1. orthorhombic O3 Ti2 (No. 62), point defect V_Ti: ML-r2SCAN with HSE06 band edges (remark: further charges may be stable) ε(-1/0) − E_v 0.3 eV